amorphous Ni46Hf37Si17 oxynitride with 47% N / ML-r2SCAN with HSE06's shift (remark: a learned potential made the glass; this method failed a lab check) / estimated Tauc gap: 3.3 eV
Hf0.91Zr0.09O0.72N0.85 glass / ML-r2SCAN with HSE06's shift (remark: a learned potential made the glass; this method failed a lab check) / estimated Tauc gap: 3.1 eV
Al2O3-Nb2O5-SiO2 glass (35.1 mol% Nb2O5 and 24.6 mol% SiO2, balance Al2O3) / ML-r2SCAN with HSE06's shift (remark: a learned potential made the glass; this method failed a lab check) / estimated Tauc gap: 4.4 eV
Ta36Te30Se25Sb9 glass / ML-r2SCAN with HSE06's shift (remark: a learned potential made the glass; this method failed a lab check) / estimated Tauc gap: 1.6 eV
Al2O3-doped TiO2 glass (12.4 mol% Al2O3) / ML-r2SCAN with HSE06's shift (remark: a learned potential made the glass; this method failed a lab check) / estimated Tauc gap: 4.1 eV
Ti0.61Lu0.27Si0.12O0.75N0.75 glass / ML-r2SCAN with HSE06's shift (remark: a learned potential made the glass; this method failed a lab check) / estimated Tauc gap: 3.1 eV
Si0.56Ca0.44O0.62N0.62 glass / ML-r2SCAN with HSE06's shift (remark: a learned potential made the glass; this method failed a lab check) / estimated Tauc gap: 4.7 eV
SiO2-ZrO2-Na2O-GeO2 glass (16 mol% ZrO2, 9.6 mol% GeO2 and 7 mol% Na2O, balance SiO2) / ML-r2SCAN with HSE06's shift (remark: a learned potential made the glass; this method failed a lab check) / estimated Tauc gap: 6.0 eV
La2O3-SiO2-TiO2 glass (34.2 mol% La2O3 and 14.8 mol% TiO2, balance SiO2) / ML-r2SCAN with HSE06's shift (remark: a learned potential made the glass; this method failed a lab check) / estimated Tauc gap: 4.8 eV
amorphous La37Hf32Pt31 oxide / ML-r2SCAN with HSE06's shift (remark: a learned potential made the glass; this method failed a lab check) / estimated Tauc gap: 4.1 eV
Lu2O3-doped BaO glass (5.8 mol% Lu2O3) / ML-r2SCAN with HSE06's shift (remark: a learned potential made the glass; this method failed a lab check) / estimated Tauc gap: 3.5 eV
amorphous Y63Mg37 oxide / ML-r2SCAN with HSE06's shift (remark: a learned potential made the glass; this method failed a lab check) / estimated Tauc gap: 5.0 eV
Al2O3-Sc2O3 glass (40 mol% Sc2O3, balance Al2O3) / ML-r2SCAN with HSE06's shift (remark: a learned potential made the glass; this method failed a lab check) / estimated Tauc gap: 5.8 eV
amorphous Ta53Te47 oxide / ML-r2SCAN with HSE06's shift (remark: a learned potential made the glass; this method failed a lab check) / estimated Tauc gap: 4.0 eV
HfO2-SiO2 glass (44 mol% SiO2, balance HfO2) / ML-r2SCAN with HSE06's shift (remark: a learned potential made the glass; this method failed a lab check) / estimated Tauc gap: 5.9 eV
Sb51Se43Te6 glass / ML-r2SCAN with HSE06's shift (remark: a learned potential made the glass; this method failed a lab check) / estimated Tauc gap: 0.8 eV
Zr0.76Y0.24O0.81N0.72 glass / ML-r2SCAN with HSE06's shift (remark: a learned potential made the glass; this method failed a lab check) / estimated Tauc gap: 3.1 eV
Ge0.93Al0.07O0.59N0.92 glass / ML-r2SCAN with HSE06's shift (remark: a learned potential made the glass; this method failed a lab check) / estimated Tauc gap: 3.3 eV
Se46In34Ti20 glass / ML-r2SCAN with HSE06's shift (remark: a learned potential made the glass; this method failed a lab check) / estimated Tauc gap: 1.4 eV
TiO2-ZrO2-HfO2 glass (21 mol% ZrO2 and 16 mol% HfO2, balance TiO2) / ML-r2SCAN with HSE06's shift (remark: a learned potential made the glass; this method failed a lab check) / estimated Tauc gap: 4.1 eV
Ta2O5-La2O3-ZrO2-TeO2 glass (25.8 mol% ZrO2, 21.8 mol% La2O3 and 12.9 mol% TeO2, balance Ta2O5) / ML-r2SCAN with HSE06's shift (remark: a learned potential made the glass; this method failed a lab check) / estimated Tauc gap: 4.6 eV
amorphous W74Al13Y10Hf3 oxide / ML-r2SCAN with HSE06's shift (remark: a learned potential made the glass; this method failed a lab check) / estimated Tauc gap: 4.2 eV
Sc2O3-SiO2-BaO-ZrO2 glass (22 mol% Sc2O3, 22 mol% BaO and 18.3 mol% ZrO2, balance SiO2) / ML-r2SCAN with HSE06's shift (remark: a learned potential made the glass; this method failed a lab check) / estimated Tauc gap: 5.6 eV
Sn0.79Ge0.21O2 glass / ML-r2SCAN with HSE06's shift (remark: a learned potential made the glass; this method failed a lab check) / estimated Tauc gap: 2.4 eV